Rough figures, taken from calculations and perturbed at random

formula & symmetry & case & functional & result \\
\hline
monoclinic HfO2 & P21/c & In on Hf's site next to interstitial H & approximate HSE06 & transition level above valence band (0/-2) 4.54 eV \\
α-Al2O3 & R-3c & Ca on Al's site next to Ti on Al's site & approximate HSE06 & transition level above valence band (0/-1) 4.72 eV \\
hexagonal gallium nitride & - & In$_{Ga}$-F$_{N}$ pair & approximate HSE06 & transition level above valence band (+2/0) 2.54 eV \\
4H-silicon carbide & - & V$_{C}$-Mg$_{Si}$ pair & approximate HSE06 & transition level above valence band (+1/0) 0.35 eV \\